Approximate values from a learned model for known or invented materials (not simulated directly).

When a zirconium atom occupying an aluminum lattice site (Zr(Al)) in Al2CdTe4 (space group #82) is calculated with ML-hybrid DFT (HSE06) (remark: further charges may be stable), the transition level above valence band (0/-1) is 2.1 eV.

When a scandium atom occupying an yttrium lattice site (Sc(Y)) in ordered YAl0.5Ga0.5N2 (space group #5) is calculated with ML-r²SCAN with HSE06 band edges (remark: further charges may be stable), the transition level above valence band (0/-1) is 3.3 eV.

We ran ML-DD-RSH-CAM on a native niobium interstitial (Nb(i)) in NbBa2N3 (space group #15) (remark: further charges may be stable) and found that its transition level above valence band (0/-1) is 2.8 eV.

We ran ML-hybrid DFT (HSE06) on O vacancy in La4In2O9 (space group R-3m) (remark: further charges may be stable) and found that its transition level above valence band (0/-1) is 4.0 eV.

When Ag on Al's site in AlCdAgPdS4 (space group Cc) is calculated with ML-hybrid DFT (HSE06) (remark: further charges may be stable), the transition level above valence band (0/-1) is 0.4 eV.

We ran ML-hybrid DFT (HSE06) on a potassium atom occupying a barium lattice site (K(Ba)) in PdLa2BaO5 (space group #127) (remark: further charges may be stable) and found that its transition level above valence band (0/-1) is 0.4 eV.

When a niobium atom occupying a molybdenum lattice site (Nb(Mo)) in MoCu2O4 (space group #70) is calculated with ML-hybrid DFT (HSE06) (remark: further charges may be stable), the transition level above valence band (0/-1) is 0.6 eV.

When Br on S's site in Ba8Pt3S5 (space group P4/mmm) is calculated with ML-DD-RSH-CAM (remark: further charges may be stable), the transition level above valence band (0/-1) is 2.7 eV.

When a nitrogen atom occupying an oxygen lattice site (N(O)) in SrSi4O9 (space group #150) is calculated with ML-hybrid DFT (HSE06) (remark: further charges may be stable), the transition level above valence band (0/-1) is 2.4 eV.

When an arsenic atom occupying a sulfur lattice site (As(S)) in InPS4 (space group #112) is calculated with ML-hybrid DFT (HSE06) (remark: further charges may be stable), the transition level above valence band (0/-1) is 1.9 eV.

When a gadolinium monovacancy (V(Gd)) in RuGdSr2O6 (space group #87) is calculated with ML-r²SCAN with HSE06 band edges (remark: further charges may be stable), the transition level above valence band (0/-1) is 0.9 eV.

When a nitrogen atom occupying a selenium lattice site (N(Se)) in Rb2Se2 (space group #189) is calculated with ML-hybrid DFT (HSE06) (remark: further charges may be stable), the transition level above valence band (0/-1) is 1.9 eV.

When an iridium monovacancy (V(Ir)) in IrPaSi (space group #216) is calculated with ML-hybrid DFT (HSE06) (remark: further charges may be stable), the transition level above valence band (0/-1) is 0.7 eV.

When a lithium atom occupying a magnesium lattice site (Li(Mg)) in Ga2MgO4 (space group #74) is calculated with ML-hybrid DFT (HSE06) (remark: further charges may be stable), the transition level above valence band (0/-1) is 0.9 eV.

When a nickel atom occupying a sodium lattice site (Ni(Na)) in Na3SbO3 (space group #217) is calculated with ML-r²SCAN with HSE06 band edges (remark: further charges may be stable), the transition level above valence band (0/-1) is 3.5 eV.

When Zn on Ca's site in SrCa4O5 (space group C2/m) is calculated with ML-r²SCAN with HSE06 band edges (remark: further charges may be stable), the transition level above valence band (0/-1) is 4.8 eV.